Estimated by a model fitted to DFT

## monoclinic HfO2, interstitial chromium beside yttrium substituting for hafnium
ML-estimated HSE06 results
remark: shallow levels aren't counted
CBM-referenced depth of ε(-1/-2): 0.6 eV

## wurtzite ZnO [P63mc], first-neighbour pair formed by the Ta_Zn substitutional defect and In at a site normally held by Zn
surrogate HSE06 results
fixed-charge binding energy for In_Zn(+1) + Ta_Zn(+3) → In_Zn–Ta_Zn(+4): -1.28 eV

## α-Al2O3, Se in place of one O atom paired with a H interstitial
ML-estimated HSE06 results
remark: shallow levels aren't counted
transition level above valence band (+2/+1): 1.28 eV

## α-quartz SiO2, Ge_Si-Li_Si complex
ML-estimated HSE06 results
remark: shallow levels aren't counted
transition level above valence band (0/-1): 2.23 eV

## c-In2O3, one Ge atom in place of a host In atom in the first coordination shell of interstitial N
ML-estimated HSE06 results
binding energy (positive if they attract) (Fermi level at the host's own trapped hole's level): -0.51 eV

## cubic diamond (C), complex formed by a vacancy and vanadium on a lattice site
ML-HSE06 hybrid DFT results
remark: shallow levels aren't counted
(+/0) defect level below the bottom of the conduction band: 4.69 eV

## hexagonal La2O3, interstitial Cr as a nearest neighbour of a single C atom replacing O
ML-HSE06 results
binding energy (positive if they attract) (between neutral defects): 2.3 eV

## m-ZrO2, complex of substitutional silicon on the zirconium sublattice and tin replacing a zirconium atom
ML-estimated HSE06 results
remark: shallow levels aren't counted
ε(0/-2) referenced to the valence band edge: 4.02 eV

## 2H-MoS2 [P63/mmc], first-neighbour pair formed by one Ca atom in place of a host Mo atom and the O interstitial
surrogate HSE06 results
binding energy evaluated at the conduction band's bottom: 0.28 eV

## silicon, Cr interstitial and substitutional P on the Si site on neighbouring sites
surrogate HSE06 results
binding energy (positive if they attract) (between neutral defects): 0.16 eV

## anatase TiO2 [I41/amd], interstitial Cl beside a V_O vacancy
ML-estimated HSE06 results
Fermi-level-dependent binding energy at the host's own trapped hole's level: 0.21 eV

## 4H-SiC, H_i defect and Pd on the C sublattice side by side
surrogate HSE06 results
Fermi-level-dependent binding energy at mid-gap: 1.52 eV

## beta-Ga2O3 [C2/m], nearest-neighbor pair of Ti in place of one Ga atom and As on the O site
ML-predicted HSE06 results
remark: shallow levels aren't counted
E(+4/+2) − E_VBM: 1.36 eV

## Ge [Fd-3m], vacancy-mediated Cd diffusion, diamond-cubic, on Ge's site, paired with a vacancy of Ge, charge -2
estimated r2SCAN results
hopping barrier for long-range diffusion: 1.19 eV

## wurtzite GaN, substitutional In on the Ga site adjacent to Nb at a site normally held by Ga
surrogate HSE06 results
remark: shallow levels aren't counted
transition level above valence band (+1/0): 2.72 eV

## 2H-WS2 [P63/mmc], interstitial K atom next to substitutional C on the S site
surrogate HSE06 results
binding energy of the -1 complex: 1.41 eV

## ZnSe [F-43m], Ge_i(0), zinc-blende
ML-HSE06 results
migration enthalpy: 0.66 eV

## Hf0.5Zr0.5O2 in hafnia's polar orthorhombic form, with Hf and Zr in alternate (001) planes, B at a site normally held by Zr directly beside Be substituting for Zr
ML-estimated HSE06 results
binding energy (positive if they attract) (B_Zr(0) + Be_Zr(0) → B_Zr–Be_Zr(0)): 1.45 eV

## alpha-quartz GeO2 [P3121], nearest-neighbor pair of an O vacancy and a Ca_Ge substitution
ML-estimated HSE06 results
remark: shallow levels aren't counted
ε(+2/+1) − E_V: 1.2 eV

## zinc-blende GaSb, first-neighbour pair formed by Zr at a site normally held by Ga and a single Te atom replacing Sb
surrogate HSE06 results
binding energy (positive if they attract) (Te_Sb(+1) + Zr_Ga(+1) → Te_Sb–Zr_Ga(+2)): -0.18 eV

## InGaZnO4 [P2/m], B on Ga's site next to Te on O's site, an ordered alloy
ML-estimated HSE06 results
remark: shallow levels aren't counted
transition level above valence band (+2/0): 1.34 eV

## wurtzite AlN, Fe_i defect as a nearest neighbour of the W_Al substitutional defect
ML-estimated HSE06 results
energy gain upon W_Al(+3) + Fe_i(+2) → W_Al–Fe_i(+5): -2.58 eV

## CuAu-I ordered InGaAs2, Sc substituting for Ga next to Si at a site normally held by Ga, an ordered alloy
surrogate HSE06 results
neutral binding energy: 0.01 eV

## zinc-blende GaAs, As at a site normally held by Ga immediately neighbouring the Li interstitial
ML-HSE06 results
remark: shallow levels aren't counted
(+3/+2) level measured from the valence band maximum: 0.08 eV